# Surrogate-model predictions for possibly hypothetical materials

crystal, space group, system, theory, remark, result
monoclinic Rb2Ag4S3, No. 12, "vacancy on the Ag sublattice, defect formation energy minimized over growth conditions", ML-r2SCAN with HSE06 band edges, further charges may be stable, ΔH_f (E_F = E_VBM + E_g/2) 0.0 eV
tetragonal MgAl2SiN4, No. 121, "Cr at the Al position, defect formation energy minimized over growth conditions", ML-r2SCAN with HSE06 band edges, further charges may be stable, ΔH_f (E_F = E_VBM + E_g/2) 1.2 eV
monoclinic Ga3AsAu2S9, No. 4, "B at the Ga position, defect formation energy minimized over growth conditions", ML-r2SCAN with HSE06 band edges, further charges may be stable, ΔH_f (E_F = E_VBM + E_g/2) 0.3 eV
tetragonal CdZnTe2, No. 115, "F at the Te position, defect formation energy minimized over growth conditions", ML-r2SCAN+rVV10 with HSE06 band edges, further charges may be stable, ΔH_f (E_F = E_VBM + E_g/2) 1.5 eV
monoclinic Zn4(P2S6)3, No. 12, "N at the S position, defect formation energy minimized over growth conditions", ML-r2SCAN+rVV10 with HSE06 band edges, further charges may be stable, ΔH_f (E_F = E_VBM + E_g/2) 1.5 eV
orthorhombic CaScCuTeSe2, No. 63, "vacancy on the Cu sublattice, defect formation energy minimized over growth conditions", ML-r2SCAN+rVV10 with HSE06 band edges, further charges may be stable, ΔH_f (E_F = E_VBM + E_g/2) 0.0 eV
Sr2RhTaO6, I4/m, "Ti on Ta's site, in the growth that favours it most", ML-r2SCAN with HSE06 band edges, further charges may be stable, ΔH_f (E_F = E_VBM + E_g/2) -0.4 eV
KTeO4, I41/a, "O vacancy, in the growth that favours it most", ML-r2SCAN with HSE06 band edges, further charges may be stable, ΔH_f (E_F = E_VBM + E_g/2) 0.4 eV
tetragonal Be2GeSiP4, No. 82, "Mg at the Ge position, defect formation energy minimized over growth conditions", ML-r2SCAN with HSE06 band edges, further charges may be stable, ΔH_f (E_F = E_VBM + E_g/2) 1.8 eV
Ga2SnS, I-42d, "interstitial S, in the growth that favours it most", ML-r2SCAN with HSE06 band edges, further charges may be stable, ΔH_f (E_F = E_VBM + E_g/2) 2.1 eV
La3YO6, R-3, interstitial H, "an ML model of the study of a defect (r2SCAN, against HSE06's band edges)", further charges may be stable, "energy of formation of the defect with the Fermi energy at the gap centre, in the growth limit that favours it 0.8 eV"
ZnInAsSe, R3m, interstitial H, "an ML model of the study of a defect (r2SCAN+rVV10, against HSE06's band edges)", further charges may be stable, "energy of formation of the defect with the Fermi energy at the gap centre, in the growth limit that favours it 1.5 eV"
ScVO4, I41/amd, Hf on V's site, "an ML model of the study of a defect (r2SCAN, against HSE06's band edges, with one trapped carrier's self-interaction removed)", further charges may be stable, "energy of formation of the defect with the Fermi energy at the gap centre, in the growth limit that favours it 2.7 eV"
cryolite-type Na3ScF6, -, "In at the F position, defect formation energy minimized over growth conditions", ML-r2SCAN with HSE06 band edges, further charges may be stable, ΔH_f (E_F = E_VBM + E_g/2) 1.6 eV
CdIn4As4S, R3m, interstitial H, "an ML model of the study of a defect (r2SCAN+rVV10, against HSE06's band edges)", further charges may be stable, "energy of formation of the defect with the Fermi energy at the gap centre, in the growth limit that favours it 1.2 eV"
monoclinic As8S9, No. 13, H interstitial, "an ML model of the study of a defect (r2SCAN+rVV10, against HSE06's band edges)", further charges may be stable, "energy of formation of the defect with the Fermi energy at the gap centre, in the growth limit that favours it 1.4 eV"
Y2Ti4O11, C2/c, N on O's site, "an ML model of the study of a defect (r2SCAN, against HSE06's band edges)", further charges may be stable, "energy of formation of the defect with the Fermi energy at the gap centre, in the growth limit that favours it 2.0 eV"
monoclinic Li3NbO4, No. 15, "vacancy on the O sublattice, defect formation energy minimized over growth conditions", ML-r2SCAN with HSE06 band edges, further charges may be stable, ΔH_f (E_F = E_VBM + E_g/2) -0.2 eV
BaMn2As2, P-3m1, "interstitial Mn, in the growth that favours it most", ML-r2SCAN+rVV10 with HSE06 band edges, further charges may be stable, ΔH_f (E_F = E_VBM + E_g/2) 1.4 eV
triclinic GdMoO4Br, No. 2, "vacancy on the Br sublattice, defect formation energy minimized over growth conditions", ML-r2SCAN with HSE06 band edges, further charges may be stable, ΔH_f (E_F = E_VBM + E_g/2) 0.3 eV
rhombohedral BeGa2O4, No. 148, Cl at the O position, "an ML model of the study of a defect (r2SCAN, against HSE06's band edges)", further charges may be stable, "energy of formation of the defect with the Fermi energy at the gap centre, in the growth limit that favours it 0.8 eV"
trigonal Dy2O3, No. 164, "F at the O position, defect formation energy minimized over growth conditions", ML-r2SCAN with HSE06 band edges, further charges may be stable, ΔH_f (E_F = E_VBM + E_g/2) -1.4 eV
rhombohedral K4HgCdAsP, No. 160, "vacancy on the P sublattice, defect formation energy minimized over growth conditions", ML-r2SCAN+rVV10 with HSE06 band edges, further charges may be stable, ΔH_f (E_F = E_VBM + E_g/2) 0.9 eV
Mg2SiO4, Fd-3m, interstitial Na, "an ML model of the study of a defect (r2SCAN, against HSE06's band edges, with one trapped carrier's self-interaction removed)", further charges may be stable, "energy of formation of the defect with the Fermi energy at the gap centre, in the growth limit that favours it 4.8 eV"
monoclinic ZrF4, No. 14, "O at the F position, defect formation energy minimized over growth conditions", ML-r2SCAN with HSE06 band edges, further charges may be stable, ΔH_f (E_F = E_VBM + E_g/2) 1.4 eV
orthorhombic InGaS3, No. 36, "B at the Ga position, defect formation energy minimized over growth conditions", ML-r2SCAN+rVV10 with HSE06 band edges, further charges may be stable, ΔH_f (E_F = E_VBM + E_g/2) 0.5 eV
orthorhombic Y3ScO6, No. 36, "F at the O position, defect formation energy minimized over growth conditions", ML-r2SCAN with HSE06 band edges, further charges may be stable, ΔH_f (E_F = E_VBM + E_g/2) -1.5 eV
rhombohedral Rb2Rh(IO3)6, No. 148, H interstitial, "an ML model of the study of a defect (r2SCAN, against HSE06's band edges)", further charges may be stable, "energy of formation of the defect with the Fermi energy at the gap centre, in the growth limit that favours it 0.5 eV"
orthorhombic Lu2WO6, No. 19, "Mn at the W position, defect formation energy minimized over growth conditions", ML-r2SCAN with HSE06 band edges, further charges may be stable, ΔH_f (E_F = E_VBM + E_g/2) 1.2 eV
hexagonal Sc2O2S, No. 194, "C at the O position, defect formation energy minimized over growth conditions", ML-r2SCAN with HSE06 band edges, further charges may be stable, ΔH_f (E_F = E_VBM + E_g/2) 3.6 eV
cubic InAl7As8, No. 216, "vacancy on the As sublattice, defect formation energy minimized over growth conditions", ML-r2SCAN with HSE06 band edges, further charges may be stable, ΔH_f (E_F = E_VBM + E_g/2) 2.9 eV
triclinic Ag2CdSiTeSe3, No. 1, H interstitial, "an ML model of the study of a defect (r2SCAN+rVV10, against HSE06's band edges)", further charges may be stable, "energy of formation of the defect with the Fermi energy at the gap centre, in the growth limit that favours it 1.5 eV"